{"formula": "monoclinic Rb2UBr4F2", "sg": "C2/m", "xc": "ML-r2SCAN+rVV10", "hole effective mass [m₀]": 16.1}
{"formula": "hexagonal ZrNiGa", "sg": "P-62c", "xc": "ML-r2SCAN meta-GGA", "predicted energy gap [eV]": 0.00}
{"formula": "trigonal MnCu3GeTe2S3", "sg": "P-3m1", "xc": "ML-r2SCAN meta-GGA", "bulk modulus K [GPa]": 57}
{"formula": "monoclinic Sn2TeS2", "sg": "Cc", "xc": "ML-r2SCAN+rVV10", "remark": "without LO-TO splitting", "maximum zone-center phonon frequency (no LO-TO splitting) [cm-1]": 319}
{"formula": "amorphous Ge0.9Ga0.1O1.95 on GaN", "xc": "ML-r2SCAN with hybrid band edges", "remark": "a learned potential made the glass; this method failed a lab check", "electron barrier height [eV]": 0.90}
{"formula": "P63/mmc MoS2(0001) on C2221 Y3TaO7(010)", "xc": "ML-r2SCAN+rVV10 with HSE06 band edges", "barrier height for holes going from MoS2 to Y3TaO7 [eV]": 1.01}
{"formula": "Co55B31Hf14 amorphous alloy", "xc": "ML-r2SCAN meta-GGA", "remark": "a learned potential made the glass; the modulus is about 15% above a fully relaxed glass's", "E [GPa]": 198}
{"formula": "amorphous 75.4La2O3-24.6ZrO2 (mol%)", "xc": "ML-r2SCAN+rVV10", "remark": "a learned potential made the glass", "density [g/cc]": 6.13}
{"formula": "orthorhombic Pt2SnO6", "sg": "Pnnm", "case": "oxygen self-interstitial", "xc": "ML-HSE06 hybrid DFT", "remark": "further charges may be stable", "(+/0) donor level above the valence band [eV]": 0.42}
{"formula": "monoclinic Gd3Si2O6Cl5", "sg": "C2/m", "xc": "ML-r2SCAN meta-GGA", "average electron effective mass [m₀]": 39}
{"formula": "tetragonal LiPuClF4", "sg": "I4_1/amd", "case": "temp. 300 K", "xc": "ML-r2SCAN meta-GGA", "phonon thermal conductivity of the isotopically pure crystal [W m⁻¹ K⁻¹]": 2.49}
{"formula": "cubic CuGaMn4S8", "sg": "F-43m", "xc": "ML-r2SCAN meta-GGA", "ΔE_f [eV per atom]": -0.85}
{"formula": "a-Si54Te12Se34", "xc": "ML-r2SCAN+rVV10", "remark": "a learned potential made the glass", "E [GPa]": 34.5}
{"formula": "Ni2Ga3/6H-SiC(000-1) Schottky contact", "xc": "ML-r2SCAN meta-GGA", "interfacial energy γ [J/m²]": 1.89}
{"formula": "tetragonal Nd2RaVO6", "sg": "P4_2/mnm", "xc": "ML-r2SCAN meta-GGA", "bulk modulus K [GPa]": 139}
{"formula": "tetragonal ScMnCoP2(001) surface", "sg": "I-4m2", "xc": "ML-r2SCAN meta-GGA", "E_surf [J/m²]": 1.44}
{"formula": "amorphous Si92Al8 oxynitride with 26% N", "xc": "ML-r2SCAN meta-GGA", "remark": "a learned potential made the glass", "predicted E_g including tail states [eV]": 3.95}
{"formula": "Ta2B(101) on top of YFeO3(110)", "xc": "ML-r2SCAN+rVV10 with HSE06 band edges", "remark": "this method failed a lab check", "Schottky barrier to the conduction band [eV]": 0.90}
{"formula": "Ac4Bi2O3", "sg": "P42/nnm", "xc": "ML-r2SCAN+rVV10", "bulk modulus K [GPa]": 64}
{"formula": "rhombohedral NaSr2InBr6(11-20) surface", "sg": "R3", "case": "from the bulk band edges", "xc": "ML-HSE06 hybrid DFT", "ionization energy [eV]": 6.28}
{"formula": "orthorhombic MgSc2S4", "sg": "Cmcm", "xc": "ML-HSEsol", "remark": "without LO-TO splitting", "maximum zone-center phonon frequency (no LO-TO splitting) [cm-1]": 406}
{"formula": "tetragonal AgBi4F13", "sg": "I-4", "case": "strontium replacing silver, under the most favorable growth conditions for the defect", "xc": "ML-r2SCAN with HSE06 band edges", "remark": "further charges may be stable", "formation energy with the Fermi level at midgap [eV]": 0.71}
{"formula": "monolayer MoS2 on TiSe2", "xc": "ML-r2SCAN+rVV10 with HSE06 band edges", "remark": "this method failed a lab check", "Schottky barrier to the conduction band [eV]": 1.24}
{"formula": "a-Sb29Te40Ga31", "xc": "ML-r2SCAN with HSE06's shift", "remark": "a learned potential made the glass; this method failed a lab check", "predicted Tauc gap [eV]": 0.64}